Surrogate-model predictions

{"compound": "Zn(0001) on Li3PO4(010) (lithiophosphate structure)", "method": "ML-estimated r²SCAN+rVV10", "remark": "this method failed a lab check: a work of adhesion's change between two substrates", "interfacial work of separation [J m-2]": 0.5}